ML estimates for real and hypothetical materials:

With ML-PBEsol, we obtain for the (100) surface of Pd₃Ag₈GaLa₄Sr₂ in Pm, #6 a surface energy of 0.86 J/m².